At the ML-r2SCAN+rVV10 with HSE06 band edges level, Ge vacancy in Zn2GeO4 in Fddd (remark: further charges may be stable) shows a transition level above valence band (0/-1) of 2.27 eV.
At the ML-r²SCAN level, tetragonal La2Ir4InSi3 in P-4m2 shows a phonon-limited resistivity at 300 K of 51 μΩ cm.
According to ML-r²SCAN, the CdS (10-10)/ErAs interface has an interface energy of -0.56 J/m².
At the ML-HSE06 level, CePTe in Amm2 shows an estimated band gap of 0.00 eV.
At the ML-HSE06 level, amorphous Sc84Mg16 oxynitride with 22% N (remark: a learned potential made the glass) shows an estimated gap with tail states of 3.74 eV.
According to ML-r²SCAN, the trigonal SrNiCu(21-30) surface in P-3m1 has a surface energy of 0.86 J/m2.
According to ML-r2SCAN+rVV10 with HSE06 band edges, a V3B2 (100) [P4/mbm] contact to AgGaSe2 (101) [I-42d] (remark: this method failed a lab check) has an electron barrier of 0.28 eV.
According to ML-r²SCAN, a neutral Be-site vacancy in rhombohedral Ta9Be6VMo6W5 in R-3m (Be-rich conditions) has a defect formation energy of 2.45 eV.
At the ML-HSE06 level, triclinic Ba2InSbO6 in P1 shows an electronic permittivity of 4.00.
At the ML-r2SCAN+rVV10 with HSE06 band edges level, Pt (111)/ilmenite-structured ZnTiO3 (0001) shows an electron barrier of 2.93 eV.
At the ML-r2SCAN+rVV10 with HSE06 band edges level, the RuAs2 (101) [Pnnm]/ThOSe (001) [P4/nmm] heterojunction shows a valence offset (film less substrate) of 0.94 eV.
According to ML-HSE06, orthorhombic ordered K1.5Na1.5Cd2SbO6 in Cmcm has an electronic permittivity of 3.38.